{"compound": "amorphous Si70Ta30 oxynitride with 50% N", "method": "ML-r²SCAN+rVV10", "remark": "a learned potential made the glass", "mass density (ρ) [g cm⁻³]": 4.9}
{"compound": "amorphous La65Te29Ti6 oxide", "method": "ML-r²SCAN+rVV10", "remark": "a learned potential made the glass", "mass density (ρ) [g cm⁻³]": 5.9}
{"compound": "melt-quenched amorphous Ta–Ti–B (55 at.% Ta, 24 at.% Ti and 21 at.% B)", "method": "ML-r²SCAN", "remark": "a learned potential made the glass", "mass density (ρ) [g cm⁻³]": 12.2}
{"compound": "amorphous Ca75P19Al6 oxide", "method": "ML-r²SCAN+rVV10", "remark": "a learned potential made the glass", "mass density (ρ) [g cm⁻³]": 3.0}
{"compound": "amorphous In56Zn28P16 oxide", "method": "ML-r²SCAN+rVV10", "remark": "a learned potential made the glass", "mass density (ρ) [g cm⁻³]": 5.9}
{"compound": "melt-quenched amorphous Co–Al–B (73 at.% Co, 13 at.% Al and 14 at.% B)", "method": "ML-r²SCAN", "remark": "a learned potential made the glass", "mass density (ρ) [g cm⁻³]": 7.6}
{"compound": "glassy silicon niobium tantalum oxide (Nb/(Si+Nb+Ta) = 0.24, Ta/(Si+Nb+Ta) = 0.21)", "method": "ML-r²SCAN+rVV10", "remark": "a learned potential made the glass", "mass density (ρ) [g cm⁻³]": 3.8}
{"compound": "amorphous Si45Al21Ti19Sr15 oxide", "method": "ML-r²SCAN+rVV10", "remark": "a learned potential made the glass", "mass density (ρ) [g cm⁻³]": 3.0}
{"compound": "glassy strontium aluminum zirconium oxide (Al/(Sr+Al+Zr) = 0.23, Zr/(Sr+Al+Zr) = 0.23)", "method": "ML-r²SCAN+rVV10", "remark": "a learned potential made the glass", "mass density (ρ) [g cm⁻³]": 4.4}
{"compound": "glassy Ag–Ge–Sb–S (9 at.% Ag, 8 at.% Ge, 17 at.% Sb and 66 at.% S)", "method": "ML-r²SCAN+rVV10", "remark": "a learned potential made the glass", "mass density (ρ) [g cm⁻³]": 3.7}
{"compound": "amorphous Sb13Al13S56Te18", "method": "ML-r²SCAN+rVV10", "remark": "a learned potential made the glass", "mass density (ρ) [g cm⁻³]": 3.8}
{"compound": "amorphous Si53Ta29Y15B3 oxynitride with 60% N", "method": "ML-r²SCAN+rVV10", "remark": "a learned potential made the glass", "mass density (ρ) [g cm⁻³]": 5.4}